Surrogate-model predictions

GaPO4(10-12)/Sr4As2O(001) was studied in ML-estimated r²SCAN+rVV10, where its interfacial work of separation equals 1.79 J m-2. Sr3SnO(100)/RbCl(100) was studied in ML-estimated r²SCAN+rVV10 (remark: this method failed a lab check: work of separation), where its interfacial work of separation equals 0.33 J m-2. Within ML-estimated r²SCAN+rVV10, trigonal La2O3(0001)/Ba2PCl(10-14) is found to have an interfacial work of separation of 0.74 J m-2. Within ML-estimated r²SCAN+rVV10, BaMoO3(111)/LaRhO3(110) (remark: this method failed a lab check: work of separation) is found to have an interfacial work of separation of 3.97 J m-2. a Ga(010)/monazite-type LaPO4(010) stack was studied in ML-estimated r²SCAN+rVV10 (remark: this method failed a lab check: a work of adhesion's change between two substrates), where its interfacial work of separation equals 0.51 J m-2. Within ML-estimated r²SCAN+rVV10, W2C(010)/Ca2V2O7(100) (remark: this method failed a lab check: work of separation) is found to have an interfacial work of separation of 2.91 J m-2. Within ML-estimated r²SCAN+rVV10, Mo3Si(110)/NbP(001) is found to have an interfacial work of separation of 4.59 J m-2. MnIr(101)/rhombohedral InSe(0001) was studied in ML-estimated r²SCAN+rVV10 (remark: this method failed a lab check: work of separation), where its interfacial work of separation equals 1.02 J m-2. Within ML-estimated r²SCAN+rVV10, Pt(110)/Sc2Te3(001) (remark: this method failed a lab check: work of separation) is found to have an interfacial work of separation of 2.09 J m-2. AlAs(100)/ZnGeAs2(100) was studied in ML-estimated r²SCAN+rVV10, where its interfacial work of separation equals 2.57 J m-2. Within ML-estimated r²SCAN+rVV10, P-3m1 ZrTe2(0001) on P42/mnm MgF2(101) (remark: this method failed a lab check: work of separation) is found to have an interfacial work of separation of 0.23 J m-2. Within ML-estimated r²SCAN+rVV10, PdHg(110)/Cu3Al(100) is found to have an interfacial work of separation of 2.57 J m-2. IrGe4(0001)/cubic TaN(100) was studied in ML-estimated r²SCAN+rVV10, where its interfacial work of separation equals 2.17 J m-2. P-3m1 PtSe2(0001) on P63/mmc LiO(10-12) was studied in ML-estimated r²SCAN+rVV10 (remark: this method failed a lab check: work of separation), where its interfacial work of separation equals 0.4 J m-2. Within ML-estimated r²SCAN+rVV10, Pn-3m SiC2N4(110) on Fm-3m PbTe(100) is found to have an interfacial work of separation of 0.22 J m-2. Within ML-estimated r²SCAN+rVV10, a CuZn(110)/zircon-type ZrSiO4(100) stack (remark: this method failed a lab check: a work of adhesion's change between two substrates) is found to have an interfacial work of separation of 0.76 J m-2. Within ML-estimated r²SCAN+rVV10, Fm-3m BaF2(110) on P3m1 CuScS2(11-20) is found to have an interfacial work of separation of 0.94 J m-2. Within ML-estimated r²SCAN+rVV10, ZrSiS(001)/Bi2Ir2O7(100) is found to have an interfacial work of separation of 1.03 J m-2. β-W(110)/AlN(10-10) was studied in ML-estimated r²SCAN+rVV10 (remark: this method failed a lab check: work of separation), where its interfacial work of separation equals 2.78 J m-2. SrNb4O6(001)/NaBr(100) was studied in ML-estimated r²SCAN+rVV10 (remark: this method failed a lab check: work of separation), where its interfacial work of separation equals 1.03 J m-2. Within ML-estimated r²SCAN+rVV10, CaCN2(01-12)/NdAlO3(10-14) is found to have an interfacial work of separation of 1.16 J m-2. ZnFe2O4(100)/SnF3(100) was studied in ML-estimated r²SCAN+rVV10, where its interfacial work of separation equals 1.54 J m-2. AuZn(110)/RbDyO2(10-14) was studied in ML-estimated r²SCAN+rVV10 (remark: this method failed a lab check: work of separation), where its interfacial work of separation equals 0.89 J m-2. a Mg(0001)/TiAl-terminated antiperovskite-type Ti3AlC(111) stack was studied in ML-estimated r²SCAN+rVV10 (remark: this method has passed no lab check, and failed one on pairs that react), where its interfacial work of separation equals 2.21 J m-2.